ML estimates for possibly hypothetical materials (not first-principles results):

[ML-DFT-r2SCAN] TiNb7 (I4/mmm): DOS at E_F = 1.49 per eV per atom
[ML-DFT-r2SCAN] MgZrNi8Ir2 (F-43m): DOS at E_F = 0.82 per eV per atom